Surrogate-model predictions

When Mg_{Si}–S_{C} in 4H-silicon carbide is calculated with ML-predicted hybrid DFT (HSE06) (remark: shallow levels aren't counted), the transition level below conduction band (+1/0) is 2.8 eV.